Approximate values from a learned model for known or invented materials

[ML-r²SCAN+rVV10] H13C25Br3Cl3O7F11 (space group P-1, triclinic): effective mass (holes) = 10.1 m0